| Crystal | Symmetry | Case | Theory | Remark | Result |
|---|---|---|---|---|---|
| SnCdCu₂Se₂S₂ | C2 | N_{Se}, optimal growth conditions for forming the defect | ML-r2SCAN with HSE06 band edges | further charges may be stable | formation energy with Fermi level in mid gap 3.11 eV |
| Zr₂Ag in contact with c-BN (001) | - | - | ML-r2SCAN with HSE06 band edges | this method failed a lab check | electron barrier 3.09 eV |
| P-1 Te3SeO8(001) on I41/a SrAu2O4(112) | - | - | ML-r2SCAN+rVV10 with HSE06 band edges | - | valence offset (film less substrate) -0.19 eV |
| glassy (La₂O₃)₀.₂₈₈(Al₂O₃)₀.₂₄₈(SiO₂)₀.₄(Sc₂O₃)₀.₀₆₄ | - | - | ML-r2SCAN meta-GGA | a learned potential made the glass | predicted gap with tail states 4.36 eV |
| LaFrS₂ | P6̄ | F_{S} | ML-r2SCAN+rVV10 with HSE06 band edges | further charges may be stable | transition level above valence band (+1/0) 3.11 eV |
| Ca2Ag2Zn | Amm2 | - | ML-r2SCAN meta-GGA | - | predicted band gap 0.00 eV |
| Ga₅Zr₃ | Cmcm | - | ML-r2SCAN meta-GGA | - | plasma frequency 3.07 eV |
| Pt₆In₂Al₄Zr₇Hf | P4/mmm | - | ML-r2SCAN meta-GGA | - | plasma frequency 2.86 eV |
| Dy2AuAl6Si4 | R-3m | - | ML-r2SCAN meta-GGA | 4f levels left out | predicted band gap 0.00 eV |
| Ti3Ir on Si(111), with segregated Pt | - | - | ML-r2SCAN with HSE06 band edges | this method failed a lab check | electron barrier 0.37 eV |
| SrO | Fm3̄m | Cl_{O}, optimal growth conditions for forming the defect | ML-r2SCAN with HSE06 band edges | further charges may be stable | formation energy with Fermi level in mid gap -0.10 eV |
| SbMo gate on a-Al₂O₃ | - | - | ML-r2SCAN meta-GGA | a learned potential made the glass; this method failed a lab check | effective work function 4.59 eV |
| GaAs/Al0.5Ga0.5As0.75Sb0.25 on InP(110) | - | - | ML-HSE06+SOC | this method failed a lab check | hole barrier from the first layer into the second 0.07 eV |
| CaTh₄As₆O₂₄ | R3c | V_{O}[0], O-rich regime | ML-r2SCAN meta-GGA | - | defect formation energy 2.38 eV |
| Ac₂Ge₂O₇ | P2₁/c | temp. 300 K | ML-r2SCAN+U | - | isotopically pure lattice thermal conductivity 1.39 W/(m K) |
| NaCaTlSn | F-43m | - | ML-HSE06 hybrid DFT | - | predicted band gap 0.29 eV |